Approximate values: calculated results with some random noise added.

We consider interstitial oxygen at the interface of Si0.5Ge0.5 grown on (001)-oriented germanium (1.55·10¹⁴ at./cm²) (remark: the alloy is an ordered stand-in), for which the approximate HSE06 hybrid DFT interfacial segregation energy (Ge bulk reference) is about -1.83 eV.
The approximate HSE06 hybrid DFT result for the interfacial segregation energy (Si bulk reference) of Sb substituting for Ge or Si at the Si0.5Ge0.5/Si(001) heterointerface (1.69·10¹⁴ at./cm²) (remark: the alloy is an ordered stand-in) is about 0.03 eV.
The approximate r2SCAN meta-GGA value of the energy to transfer the dopant from the In0.25Ga0.75As interior to the interface for carbon substituted for arsenic at the interface of In0.25Ga0.75As grown on GaAs(001) (1.56·10¹⁴ at./cm²) is about -0.01 eV.
For a system consisting of oxygen substituted for arsenic at the interface of Al0.5Ga0.5As grown on GaAs(001) (1.56·10¹⁴ at./cm²), the approximate r2SCAN meta-GGA energy to transfer the dopant from the GaAs interior to the interface is about -1.09 eV.
The approximate HSE06 hybrid DFT data give the energy to transfer the dopant from the Al0.5Ga0.5As interior to the interface for tellurium substituted for arsenic at the interface of Al0.5Ga0.5As grown on GaAs(001) (1.56·10¹⁴ at./cm²) as about 0.00 eV.
The energy to transfer the dopant from the In0.5Ga0.5P interior to the interface obtained with approximate r2SCAN meta-GGA for beryllium incorporated on aluminum, gallium or indium sites at the interface between In0.5Al0.5P and the In0.5Ga0.5P(001) substrate (0.78·10¹⁴ at./cm²) is about 0.08 eV.
Entry for Al replacing Ga or In at the interface of In0.25Ga0.75N grown on GaN(0001) (2.85·10¹⁴ at./cm²): approximate r2SCAN meta-GGA energy to transfer the dopant from the GaN interior to the interface = -0.06 eV.
The approximate HSE06 hybrid DFT number for the energy to transfer the dopant from the Si0.75Ge0.25 interior to the interface of Tl in place of Ge or Si at the interface of Si0.75Ge0.25 on Si(110) (1.19×10¹⁴ per cm²) (remark: the alloy is an ordered stand-in) is 0.0 eV.
The energy to transfer the dopant from the InP interior to the interface that approximate HSE06 hybrid DFT assigns to Ge replacing Ga or In at the interface of In0.5Ga0.5As grown on InP(001) (1.43·10¹⁴ at./cm²) is about -0.16 eV.
The interfacial segregation energy (Ge bulk reference) that approximate HSE06 hybrid DFT assigns to B in place of Ge or Si at the interface of Ge on Si0.25Ge0.75(001) (1.59×10¹⁴ per cm²) (remark: the alloy is an ordered stand-in) is about -0.01 eV.
If approximate r2SCAN meta-GGA is used for interstitial copper at the interface of Si0.5Ge0.5 grown on (111)-oriented silicon (0.65·10¹⁴ at./cm²) (remark: another sort of site lies lower; the alloy is an ordered stand-in), the resulting interfacial segregation energy (Si bulk reference) is 0.1 eV.
Within the approximate HSE06 hybrid DFT approximation, the interfacial segregation energy (Si bulk reference) for the Si-on-Si0.75Ge0.25(001) heterojunction with As incorporated on an interfacial Ge or Si lattice site (1.66·10¹⁴ at./cm²) (remark: the alloy is an ordered stand-in) takes the value 0.0 eV.
The value we adopt for the approximate HSE06 hybrid DFT energy to transfer the dopant from the InP interior to the interface of Sb replacing As or P at the interface of In0.5Al0.5As grown on InP(001) (1.43·10¹⁴ at./cm²) is about -0.07 eV.
For reference, the approximate HSE06 hybrid DFT interfacial segregation energy (Si bulk reference) for P substituting for Ge or Si at the Si0.5Ge0.5/Si(111) heterointerface (1.95·10¹⁴ at./cm²) (remark: the alloy is an ordered stand-in) is -0.02 eV.
Approximate r2SCAN meta-GGA puts the energy to transfer the dopant from the GaAs interior to the interface for antimony substituted for arsenic at the interface of Al0.25Ga0.75As grown on GaAs(001) (1.56·10¹⁴ at./cm²) at 0.05 eV.
We consider interstitial fluorine at the interface of Si0.5Ge0.5 grown on (111)-oriented silicon (0.65·10¹⁴ at./cm²) (remark: the alloy is an ordered stand-in), for which the approximate r2SCAN meta-GGA interfacial segregation energy (Si bulk reference) is about -0.03 eV.
